Estimates for ideal, clean interfaces

V (110)/WO3 (010) interface by ML-predicted r2SCAN+rVV10 (remark: this method failed a lab check: a work of adhesion's change between two substrates) -> interface separation energy 2.99 J/m^2
α-Pt2Si (100) grown on α-Ge3N4 (10-10) by ML-predicted r2SCAN+rVV10 (remark: this method failed a lab check: work of separation) -> work of separation per unit area 2.6 J/m^2
hexagonal HfB2 (10-11) grown on hexagonal Hf5Si3 (10-10) by ML-predicted r2SCAN+rVV10 -> work of separation per unit area 4.26 J/m^2
cubic RhSi (100) grown on half-Heusler ThNiSn (100) by ML-predicted r2SCAN+rVV10 (remark: this method failed a lab check: work of separation) -> work of separation per unit area 3.03 J/m^2
cubic LaPt2 (100) grown on CsCl-type YbIn (110) by ML-predicted r2SCAN+rVV10 -> work of separation per unit area 2.46 J/m^2
perovskite KMgH3 (110) grown on cubic NaBr (100) by ML-predicted r2SCAN+rVV10 -> work of separation per unit area 0.41 J/m^2
orthorhombic LaYO3 (001) grown on cubic CdSe (110) by ML-predicted r2SCAN+rVV10 -> work of separation per unit area 1.14 J/m^2
SiO2 (110) (I-42d) grown on tetragonal ZrO2 (001) by ML-predicted r2SCAN+rVV10 -> work of separation per unit area 2.8 J/m^2
hexagonal Ti5Si3 (10-10) grown on cubic KCl (110) by ML-predicted r2SCAN+rVV10 (remark: this method failed a lab check: work of separation) -> work of separation per unit area 0.69 J/m^2
tetragonal PdHg (101) grown on wurtz-stannite Cu2HgSiSe4 (010) by ML-predicted r2SCAN+rVV10 (remark: this method failed a lab check: work of separation) -> work of separation per unit area 0.84 J/m^2
Au(111) on LaPO4(010) (monazite structure) by ML-predicted r2SCAN+rVV10 (remark: this method failed a lab check: a work of adhesion's change between two substrates) -> interface separation energy 0.53 J/m^2
MoSi2-type TaNi2 (112) grown on monoclinic TiO (20-1) by ML-predicted r2SCAN+rVV10 -> work of separation per unit area 3.21 J/m^2
L12 Ni3Si (100) grown on tetragonal Zr2Si (001) by ML-predicted r2SCAN+rVV10 -> work of separation per unit area 4.62 J/m^2
fcc Ag (100) grown on tetragonal CuAu (001) by ML-predicted r2SCAN+rVV10 -> work of separation per unit area 3.26 J/m^2
La(111) on MgTiO3(0001) (ilmenite structure) by ML-predicted r2SCAN+rVV10 (remark: this method failed a lab check: a work of adhesion's change between two substrates) -> interface separation energy 1.38 J/m^2
cubic CoGa (110) grown on cubic SrMg (100) by ML-predicted r2SCAN+rVV10 -> work of separation per unit area 2.26 J/m^2